Predictions of a model fitted to DFT for possibly hypothetical materials (not simulated directly)

Rb3Cu2ZnF9 (010) surface in Cmcm by ML-r2SCAN -> E_vac − E_VBM 4.84 eV
monolayer α-In2Se3 (octahedral In down) supported on NbS2 by ML-r2SCAN+rVV10 -> unrelaxed separation energy per unit area 0.27 J/m²